Estimated by a model fitted to DFT

Crystal  Space group  System  Functional  Result
CoSi2  Fm-3m  gallium hopping via vacancies, fluorite-type, on Si's site, paired with a vacancy of Si  ML-predicted r2SCAN  migration energy 1.94 eV
Sc2O3  -  interstitially diffusing I in the +3 charge state, bixbyite  ML-estimated HSE06  migration barrier 2.05 eV
bixbyite In2O3  -  +1 state of Ru on interstitial sites  surrogate r2SCAN  rate-limiting migration barrier 1.6 eV
GaP  -  interstitial Br in the -1 charge state, zinc-blende  surrogate r2SCAN  kinetic barrier to long-range diffusion 0.92 eV
orthorhombic YF3  -  Ge interstitial [0]  ML-estimated r2SCAN  activation energy for migration 0.62 eV
β-Ga2O3  -  interstitially diffusing Cr, q = +2  ML-estimated r2SCAN  rate-limiting migration barrier 0.71 eV
GaAs  -  vacancy-assisted Fe on Ga sites (with V_Ga) in charge state -2, zinc-blende  ML-r2SCAN  energy barrier for diffusion (excluding formation) 1.99 eV
Cu2O  Pn-3m  Pt_int carrying total charge +2, cuprite  estimated r2SCAN  migration barrier 1.03 eV
zinc-blende AlAs  -  0 state of O in interstitial configuration  ML-predicted HSE06  migration enthalpy 2.27 eV
wurtzite ZnO  -  Mo_Zn–V_Zn complex carrying total charge -1  ML-r2SCAN  activation energy for migration 1.71 eV